Rough figures, taken from calculations and perturbed at random

Be on B's site next to interstitial H in h-BN (P63/mmc) was studied in approximate HSE06, where its fixed-charge binding energy (q = 0) equals 1.68 eV.
Within approximate HSE06, the Lu_Hf-Nb_Hf complex in m-HfO2 is found to have a charge-conserving binding energy for Lu_Hf(-1) + Nb_Hf(0) → Lu_Hf–Nb_Hf(-1) of -0.1 eV.
Within approximate HSE06, a nearest-neighbor pair of silicon in place of one zirconium atom and scandium in place of one zirconium atom in monoclinic ZrO2 (remark: some electrons of Sc_Zr–Si_Zr(-3) may be the host's own; some electrons of Si_Zr(-2) may be the host's own) is found to have an equilibrium binding energy at the conduction band's bottom of -0.23 eV.
S on the O sublattice directly beside the Ga interstitial in β-Ga2O3 (C2/m) was studied in approximate HSE06 (remark: S_O–Ga_i(+3) may not be converged), where its pair binding energy (S_O(0) + Ga_i(+3) → S_O–Ga_i(+3)) equals 0.77 eV.
O substituting for C with Sn occupying one C site as its nearest neighbour in C (Fd-3m) was studied in approximate HSE06, where its fixed-charge binding energy for O_C(-1) + Sn_C(0) → O_C–Sn_C(-1) equals 4.24 eV.
Within approximate HSE06, Al at a site normally held by In as a nearest neighbour of substitutional C on the O site in bixbyite In2O3 (Ia-3) is found to have a binding energy for all-neutral constituents of 1.2 eV.
Within approximate HSE06, F on O's site next to Mg on Al's site in alpha-Al2O3 is found to have a binding energy, neutral complex from neutral partners of 8.58 eV.
Within approximate HSE06, an empty Si lattice site as a nearest neighbour of substitutional As on the Si site in zinc-blende SiGe (an ordered alloy) (remark: As_Si–v_Si(-2) can rearrange into a lower defect) is found to have an energy lowering upon pairing, As_Si(+1) + v_Si(-3) → As_Si–v_Si(-2) of 1.31 eV.
Be replacing a Si atom next to F in place of one C atom in 4H-SiC (P63mc) was studied in approximate HSE06, where its fixed-charge binding energy for Be_Si(-2) + F_C(+1) → Be_Si–F_C(-1) equals 2.72 eV.
Within approximate HSE06, Si on Al's site next to a vacancy of Al in B3 AlAs (remark: Si_Al–v_Al can rearrange into a lower defect; v_Al can rearrange into a lower defect) is found to have a fixed-charge binding energy for Si_Al(+1) + v_Al(0) → Si_Al–v_Al(+1) of 0.45 eV.
Within approximate HSE06, Cl on S's site next to Mo on W's site in tungstenite (WS2) (P63/mmc) is found to have a binding energy (positive if they attract) (Cl_S(+1) + Mo_W(0) → Cl_S–Mo_W(+1)) of 0.39 eV.
Y occupying one Zr site directly beside the Ta_Hf substitutional defect in HfZrO4 (Pc) (an ordered alloy) was studied in approximate HSE06 (remark: some electrons of Ta_Hf–Y_Zr(-4) may be the host's own; some electrons of Ta_Hf(-3) may be the host's own), where its binding energy (positive if they attract) (Ta_Hf(-3) + Y_Zr(-1) → Ta_Hf–Y_Zr(-4)) equals -0.06 eV.